Calculated results with some random noise added

monoclinic HfO2, C_O substitution paired with strontium on the hafnium site
functional: approximate HSE06
remark: C_O–Sr_Hf(+4) may not be converged
thermodynamic charge transition level (+4/+2) from the valence band: 2.4 eV

Hf0.5Zr0.5O2 in hafnia's polar orthorhombic form, with Hf and Zr in alternate (001) planes, Sc replacing a Hf atom beside Mg at a Hf site
functional: approximate HSE06
remark: the host may rearrange around Mg_Hf–Sc_Hf(+2); the host may rearrange around Mg_Hf–Sc_Hf(+1)
position of the +2/+1 level above the VBM: 0.43 eV

beta-Ga2O3, vacant Ga site paired with Be on the Ga sublattice at nearest-neighbour distance
functional: approximate HSE06
remark: Be_Ga–v_Ga(-4) may not be converged; Be_Ga–v_Ga can rearrange into a lower defect; v_Ga can rearrange into a lower defect
binding energy (positive if they attract) (Fermi level at the conduction band's bottom): -0.72 eV

α-quartz SiO2, one Ge atom in place of a host Si atom directly beside one O atom in an interstitial position
functional: approximate HSE06
neutral-state association energy: -0.3 eV

monoclinic ZrO2, one Sc atom in place of a host Zr atom and substitutional Sc on the Zr site on neighbouring sites
functional: approximate HSE06
E_C − ε(0/-2): 3.86 eV